- orthorhombic scandium orthoaluminate [Pnma], Mg_Al center: ML-DD-RSH-CAM (remark: further charges may be stable) (0/-) acceptor level above the valence band 1.5 eV
- tetragonal MgCd₃Te₄ [I-42m], Vac_Te center: ML-r²SCAN with HSE06 band edges (remark: further charges may be stable) (0/-) acceptor level above the valence band 1.8 eV
- Y3ONS2 [C2/m], C on N's site: ML-HSE (remark: further charges may be stable) (0/-) acceptor level above the valence band 1.9 eV
- rhombohedral CaBe(CO₃)₂ [R-3], Fe_Be center: ML-HSE (remark: further charges may be stable) (0/-) acceptor level above the valence band 5.6 eV
- monoclinic ScAsSe₃ [P2₁/m], As_Se center: ML-DD-RSH-CAM (remark: further charges may be stable) (0/-) acceptor level above the valence band 0.3 eV
- CaZnTeS [R3m], Li on Ca's site: ML-r²SCAN+rVV10 with HSE06 band edges (remark: further charges may be stable) (0/-) acceptor level above the valence band 0.3 eV
- tetragonal BaAuGaSe₃ [P4cc], Se_Ba center: ML-r²SCAN with HSE06 band edges (remark: further charges may be stable) (0/-) acceptor level above the valence band 0.9 eV
- MgGeSb2 [I-42d], Ca on Sb's site: ML-r²SCAN+rVV10 with HSE06 band edges (remark: further charges may be stable) (0/-) acceptor level above the valence band 0.2 eV
- monoclinic RbBS₃ [P2₁/c], As_S center: ML-r²SCAN with HSE06 band edges (remark: further charges may be stable) (0/-) acceptor level above the valence band 1.3 eV
- orthorhombic SrAlSiN₃ [Pmn2₁], P_Si center: ML-r²SCAN+rVV10 with HSE06 band edges (remark: further charges may be stable) (0/-) acceptor level above the valence band 4.1 eV
- Ba2LaTaO6 [P21/c], Zr on La's site: ML-r²SCAN with HSE06 band edges (remark: further charges may be stable) (0/-) acceptor level above the valence band 5.0 eV
- monoclinic Cu₃InTiTe₄ [P2₁/m], Vac_Te center: ML-DD-RSH-CAM (remark: further charges may be stable) (0/-) acceptor level above the valence band 0.9 eV
- rhombohedral Ga₂AsP [R3m], Vac_P center: ML-HSE (remark: further charges may be stable) (0/-) acceptor level above the valence band 0.8 eV
- monoclinic Si₂SeS₃ [Cm], P_S center: ML-HSE (remark: further charges may be stable) (0/-) acceptor level above the valence band 2.0 eV
- monoclinic Ca₃Al₂P₄ [C2/c], Li_Ca center: ML-HSE (remark: further charges may be stable) (0/-) acceptor level above the valence band 0.0 eV
- orthorhombic C₃H₇CdCl₂NO₂ [Pna2₁], Mg_C center: ML-HSE (remark: further charges may be stable) (0/-) acceptor level above the valence band 3.6 eV
- trigonal SrCa₂O₃ [P-3m1], Ni_Ca center: ML-r²SCAN with HSE06 band edges (remark: further charges may be stable) (0/-) acceptor level above the valence band 3.9 eV
- Mo2SeO3 [P3m1], Se vacancy: ML-HSE (remark: further charges may be stable) (0/-) acceptor level above the valence band 1.2 eV
- BaCuAs [P213], Cu on As's site: ML-r²SCAN with HSE06 band edges (remark: further charges may be stable) (0/-) acceptor level above the valence band 0.3 eV
- tetragonal Cu₂CdSiTe₄ [I-42m], As_Si center: ML-r²SCAN+rVV10 with HSE06 band edges (remark: further charges may be stable) (0/-) acceptor level above the valence band 0.9 eV
- cubic In₇GaP₈ [F-43m], Zn_Ga center: ML-DD-RSH-CAM (remark: further charges may be stable) (0/-) acceptor level above the valence band 0.0 eV
- monoclinic Ge₂TeSe [Pm], Hᵢ center: ML-HSE (remark: further charges may be stable) (0/-) acceptor level above the valence band 0.0 eV
- trigonal BaBi₂O₆ [P-31m], Pb_Bi center: ML-r²SCAN with HSE06 band edges (remark: further charges may be stable) (0/-) acceptor level above the valence band 1.6 eV
- monoclinic Ag₂AsO₃F [C2/c], O_F center: ML-HSE (remark: further charges may be stable) (0/-) acceptor level above the valence band 0.7 eV